Estimated by a model fitted to DFT

Formula & Method & Remark & Interfacial work of separation [J/m2] \\
\hline
YF$_{3}$ (010)/TlCl (110) junction & estimated r2SCAN+rVV10 & - & 0.3 \\
Ag (001)/molybdenum disilicide-structured MoSi$_{2}$ (110) & estimated r2SCAN+rVV10 & this method has passed no lab check, and failed one on pairs that react & 2.2 \\
Cd (0001)/BaTiF$_{6}$ (11-20) junction & estimated r2SCAN+rVV10 & this method failed a lab check: work of separation & 0.3 \\
MnGa (001)/Ta (111) junction & estimated r2SCAN+rVV10 & - & 4.4 \\
Y (0001)/Mo-ended A15-structured Mo$_{3}$Si (001) & estimated r2SCAN+rVV10 & this method has passed no lab check, and failed one on pairs that react & 3.1 \\
ZrW$_{2}$ (100)/Nb$_{3}$Pt (111) junction & estimated r2SCAN+rVV10 & - & 5.2 \\
Pm-3m TlBr(110) on Cmce BaSiN2(010) & estimated r2SCAN+rVV10 & - & 0.5 \\
Nb$_{3}$Te (100)/HgIn (01-12) junction & estimated r2SCAN+rVV10 & - & 2.4 \\
TiB (101)/MgTe (10-10) junction & estimated r2SCAN+rVV10 & this method failed a lab check: work of separation & 1.8 \\
Be (10-10)/Te$_{2}$O$_{5}$ (001) junction & estimated r2SCAN+rVV10 & this method failed a lab check: work of separation & 2.1 \\
Ir (001)/Mn5Si3-structured Ti$_{5}$Si$_{3}$ (10−10) & estimated r2SCAN+rVV10 & this method has passed no lab check, and failed one on pairs that react & 5.7 \\
Ru (0001)/ζ-Fe2N-structured W$_{2}$C (101) & estimated r2SCAN+rVV10 & this method has passed no lab check, and failed one on pairs that react & 4.9 \\
TaSi$_{2}$ (0001)/MgAu (110) junction & estimated r2SCAN+rVV10 & - & 2.4 \\
TaNi$_{3}$ (010)/TiSi (210) junction & estimated r2SCAN+rVV10 & - & 4.3 \\
P4/mmm TaRu(110) on Fd-3m YNi2(111) & estimated r2SCAN+rVV10 & - & 3.8 \\
Ba$_{2}$Bi$_{2}$O$_{5}$ (100)/LaCuO$_{2}$ (01-12) junction & estimated r2SCAN+rVV10 & - & 0.8 \\
Hf (10-11)/Na (100) junction & estimated r2SCAN+rVV10 & - & 1.1 \\
NiB (010)/Lu (10-10) junction & estimated r2SCAN+rVV10 & - & 3.7 \\
Ca$_{3}$Ti$_{2}$O$_{7}$ (110)/BiTaO$_{4}$ (010) junction & estimated r2SCAN+rVV10 & - & 0.8 \\
ZnSnP$_{2}$ (100)/Ba$_{2}$SnO$_{4}$ (001) junction & estimated r2SCAN+rVV10 & - & 0.7 \\
SrCO$_{3}$ (101)/cubic C (110) junction & estimated r2SCAN+rVV10 & - & 0.7 \\
Li (110)/anti-anatase-structured Mo$_{2}$N (001) & estimated r2SCAN+rVV10 & this method has passed no lab check, and failed one on pairs that react & 2.3 \\
V (110)/Mo$_{5}$Si$_{3}$ (110) junction & estimated r2SCAN+rVV10 & - & 5 \\
FeNi$_{3}$ (110)/AgAlTe$_{2}$ (110) junction & estimated r2SCAN+rVV10 & this method failed a lab check: work of separation & 2.2 \\